{"compound": "Ag1 Be1 Ga1 Te3", "space_group": "P212121", "system": "(001) surface plane", "method": "ML-r2SCAN", "ionization potential [eV]": 5.35}
{"compound": "Am1 O8 P2 Rb3", "space_group": "P-3m1", "system": "(11-22) surface plane", "method": "ML-r2SCAN", "ionization potential [eV]": 3.29}
{"compound": "Na2HgSiTe4", "space_group": "C2", "system": "(100) surface", "method": "ML-r²SCAN+rVV10", "ionization potential [eV]": 5.26}
{"compound": "FeAlO3", "space_group": "R-3c", "system": "(10-14) surface", "method": "ML-r²SCAN+U", "ionization potential [eV]": 6.82}
{"compound": "Ir1 Ni1 O6 Sr2", "space_group": "P21/c", "system": "(010) surface plane", "method": "ML-r2SCAN", "ionization potential [eV]": 5.48}
{"compound": "Sn3As4", "space_group": "P-43m", "system": "(110) surface", "method": "ML-r2SCAN", "ionization potential [eV]": 5.10}
{"compound": "TaPSe2N2", "space_group": "I41md", "system": "(100) surface", "method": "ML-r2SCAN", "ionization potential [eV]": 5.78}
{"compound": "Ac1 O1 Si8", "space_group": "R-3m", "system": "(0001) surface plane", "method": "ML-r2SCAN", "ionization potential [eV]": 2.85}
{"compound": "Bi2 O7 Si2", "space_group": "P21/c", "system": "(011) surface plane", "method": "ML-r2SCAN", "ionization potential [eV]": 5.48}
{"compound": "Na5HfAs3", "space_group": "P21/c", "system": "(101) surface", "method": "ML-r²SCAN+rVV10", "ionization potential [eV]": 3.13}
{"compound": "Ge4 Hf1 S9 Sc2", "space_group": "P-1", "system": "(011) surface plane", "method": "ML-r²SCAN+rVV10", "ionization potential [eV]": 5.51}
{"compound": "Ga2 Sn1 Te1", "space_group": "I-42d", "system": "(110) surface plane", "method": "ML-r2SCAN", "ionization potential [eV]": 4.62}
{"compound": "Ag1 Bi1 Ca1 Te3", "space_group": "P21/m", "system": "(10-1) surface plane", "method": "ML-r²SCAN+rVV10", "ionization potential [eV]": 4.38}
{"compound": "Al2 B28 Mg1", "space_group": "Cm", "system": "(010) surface plane", "method": "ML-r2SCAN", "ionization potential [eV]": 4.34}
{"compound": "Ba1 Cr2 Mg1 O8", "space_group": "P-3m1", "system": "(0001) surface plane", "method": "ML-r2SCAN", "ionization potential [eV]": 5.65}
{"compound": "osmium disilicide", "space_group": "Cmce", "system": "(001) surface plane", "method": "ML-r2SCAN", "ionization potential [eV]": 4.94}